Machine-learning estimates, not calculations

When an interstitial Cr atom and substitutional N on the O site side by side in o-HfO2 in Pca21 is calculated with ML-estimated HSE06, the binding energy of the +7 complex is -1.34 eV.